Estimated by a model fitted to DFT

Compound, Functional, Remark, Work of separation [J/m²]
palladium (111) (Fm3̄m) grown on platinum(II) sulfide (101) (P4₂/mmc), ML-r²SCAN+rVV10, this method failed a lab check: work of separation, 2.34
lead metaantimonate (112̄0) (P3̄1m) grown on silicon carbide (111)B (F4̄3m), ML-r²SCAN+rVV10, -, 3.39
Fm-3m PtIn2(111) on I4/mcm TlInSe2(110), ML-r²SCAN+rVV10, this method failed a lab check: work of separation, 0.86
titanium nitride (001)/polar orthorhombic hafnia-structured zirconia (110), ML-r²SCAN+rVV10, this method failed a lab check: a work of adhesion's change between two substrates, 1.32
Mo₃Al₂C (100) (P4₁32) grown on dimolybdenum nitride (001) (I4₁/amd), ML-r²SCAN+rVV10, -, 4.34
Pm-3m FeRh(100) on C2/c Cu6Sn5(001), ML-r²SCAN+rVV10, -, 3.16
Pnnm CuSe2(010) on P63/mmc BaAgSb(10-10), ML-r²SCAN+rVV10, this method failed a lab check: work of separation, 0.96
cadmium (0001)/Zr-terminated calcium zirconate (010), ML-r²SCAN+rVV10, this method failed a lab check: a work of adhesion's change between two substrates, 0.68